compound & theory & remark & hole barrier from the first layer into the second [eV] \\
\hline
PbTiO$_3$/LaSc$_{0.25}$Y$_{0.75}$O$_3$ heterojunction on LaGaO$_3$(001) & an ML model of a dielectric-dependent hybrid + SOC & this method failed a lab check & 1.05 \\